P42/mnm RuO2(100) on Pnma Sn2S3(001) by ML-r2SCAN+rVV10 with HSE06 band edges (remark: this method failed a lab check) => electron barrier 0.8 eV
AgAlTe$_2$(101) [I$\bar{4}$2d]/Si(111) [Fd$\bar{3}$m] interface by ML-r2SCAN+rVV10 with HSE06 band edges => valence offset (film less substrate) -0.5 eV